# Learned estimates of DFT results for real and hypothetical materials (not first-principles results)

compound  symmetry  case  functional  remark  result
monoclinic Al₃CuY₂(010) surface  Cm, No. 8  -  ML-DFT (r2SCAN)  -  electron work function 3.9 eV
tetragonal NiKAsS₄  P4₂/mnm, No. 136  -  ML-r²SCAN+rVV10  without LO-TO splitting  highest-frequency Γ mode without LO–TO splitting 469 cm-1
triclinic K₇(W₆O₁₈)(NO₃)·H₂O  P1, No. 1  -  ML-DFT (r2SCAN)  -  G 15 GPa
glassy Si₀.₅₈Al₀.₃₃Y₀.₀₉O₁.₂₅₈N₀.₃₅₅  -  -  ML-DFT (r2SCAN)  a learned potential made the glass  predicted bandgap with tail states 3.7 eV
amorphous As57Zn21Al12Mg10 oxide  -  -  ML-DFT (r2SCAN)  a learned potential made the glass  static dielectric constant ε0 9
rhombohedral U₃Cs₃SiSe₈  R-3m, No. 166  -  ML-hybrid DFT (HSE06)  -  predicted band gap 0.3 eV
monoclinic In₂SiO₃  C2/m, No. 12  -  ML-DFT (r2SCAN)  -  predicted band gap 0.0 eV
Mg-terminated cubic perovskite-structured KMgF₃(001)–Cr(110) interface  -  -  ML-r²SCAN+rVV10 with HSE06 band edges  -  Schottky barrier to the conduction band 3.9 eV
Li2Y5In9  P4/nmm  neutral Li vacancy, Li-rich  ML-DFT (r2SCAN)  -  formation enthalpy 0.8 eV
triclinic N₂H₈TiF₆(001) surface  P-1, No. 2  from the bulk band edges  ML-hybrid DFT (HSE06)  -  ionization potential 9.6 eV
Au(110)/Ba₃W₂O₉(01-12)  -  -  ML-r²SCAN+rVV10 with HSE06 band edges  this method failed a lab check  Schottky barrier to the conduction band 1.9 eV
Cu(111) on CuAlO2(01−12) (delafossite structure)  -  -  ML-r²SCAN+rVV10 with HSE06 band edges  -  Schottky barrier to the conduction band 1.7 eV
Zr5Ta3N  P63/mcm  -  ML-DFT (r2SCAN)  -  G 55 GPa
rhombohedral Fr₃B₁₂H₁₂I  R-3m, No. 166  -  ML-DFT (r2SCAN)  -  electron effective mass 0.4 mₑ
trigonal N₂Os₃Al  P-3m1, No. 164  -  ML-DFT (r2SCAN)  -  G 195 GPa
NbS₂–ML BiOBr interface  -  -  ML-r²SCAN+rVV10 with HSE06 band edges  this method failed a lab check  Schottky barrier to the conduction band 1.4 eV
LaSc2Co2Au3  Fd-3m  -  ML-r²SCAN, quasi-harmonic to first order  -  αV/3 at 300 K (r2SCAN) 14 ppm/°C
BaSi/F-terminated diamond(111) metal-semiconductor junction  -  -  ML-r²SCAN with HSE06 band edges  this method failed a lab check  Schottky barrier to the conduction band 0.4 eV
NbN(100)–ML WSi₂N₄ interface  -  -  ML-r²SCAN+rVV10  -  work of separation without relaxation 0.6 J m⁻²
glassy 75BaO·25TiO₂  -  -  ML-r²SCAN+rVV10  a learned potential made the glass  mass density 5.1 g/cm³
P42/mnm MoO2(001) on P4/mbm KAlF4(102)  -  -  ML-r²SCAN+rVV10 with HSE06 band edges  this method failed a lab check  Schottky barrier to the conduction band 3.2 eV
cubic ordered InSb₀.₁₂₅P₀.₈₇₅  F-43m, No. 216  point defect Seᵢ  an ML model of the study of a defect (r²SCAN+rVV10, against HSE06's band edges)  further charges may be stable  defect formation energy at mid-gap under the most favorable growth conditions 2.5 eV
P63/mmc Co(10-10) on F-43m BAs(110)  -  -  ML-r²SCAN+rVV10 with HSE06 band edges  this method failed a lab check  Schottky barrier to the conduction band 1.3 eV
monoclinic FeCoNiCuO₄  P2/c, No. 13  Co and Cu on each other's sites, charge: 0  ML-r²SCAN+U  -  swap energy ΔE_swap for two nearby atoms 0.5 eV